compound	symmetry	system	method	remark	result
film of RbDyO₂ (101̄4) [R3̄m] on BiVO₄ (110) [C2/c]	-	-	ML-r2SCAN+rVV10 with HSE06 band edges	4f levels left out	valence band offset E_v(RbDyO₂) − E_v(BiVO₄) 0.55 eV
Sc₂Ta₂PF₁₉	P2₁, no. 4	-	ML-DFT (r2SCAN)	-	electronic part of the relative permittivity at the r²SCAN level 2.20
Ca₈Mg₂GePt	Pm, no. 6	-	ML-DFT (r2SCAN)	-	modulus of rigidity (G) 13.2 GPa
Mg₃AgAu₂	P4/mmm, no. 123	(1 0 1) face	ML-DFT (r2SCAN)	-	surface energy per unit area 1.05 J/m^2
BaPd₂GaSn	P4/nmm, no. 129	-	ML-DFT (r2SCAN)	-	compression modulus 74 GPa
CaCuNiF₆	P3̄1c, no. 163	-	ML-r2SCAN+U	-	modulus of rigidity (G) 30.5 GPa
amorphous GeSbTe (atomic ratio Ge:Sb:Te = 17:23:60)	-	-	ML-r2SCAN+rVV10	a learned potential made the glass	elastic modulus (E) 22.0 GPa
CaMn(WO₄)₂	P3̄m1, no. 164	-	ML-hybrid DFT (HSE06)	-	predicted bandgap 4.87 eV
C29H33BNO2P	P1	-	ML-r2SCAN and r2SCAN+rVV10	-	ion-clamped dielectric constant 2.73
ZnGaTeN	Pca2₁, no. 29	antisite Ga on the Zn sublattice (Ga_Zn)	ML-r2SCAN with HSE06 band edges	further charges may be stable	(+1/0) CTL above the VBM 1.84 eV
Mn2OCl2	P-3m1	-	ML-hybrid DFT (HSE06)	-	predicted bandgap 4.14 eV
CuZn (110)/ZrO₂ (100) (polar orthorhombic hafnia structure) interface	-	-	ML-r2SCAN+rVV10	this method failed a lab check	interfacial work of separation 0.85 J/m^2
MgAg5Au4	P-1	-	ML-DFT (PBEsol)	-	modulus of rigidity (G) 32.6 GPa
La₆Si₆NiRh₂	Pm, no. 6	(0 0 1) face	ML-r2SCAN+rVV10	-	surface energy per unit area 1.02 J/m^2
Ni (111)/Ti-terminated Ti₂AlN (0001) (211 MAX structure) interface	-	-	ML-r2SCAN+rVV10	this method failed a lab check	interfacial work of separation 5.62 J/m^2
KGe3N3	P21/c	-	ML-DFT (r2SCAN)	-	ion-clamped dielectric constant 5.67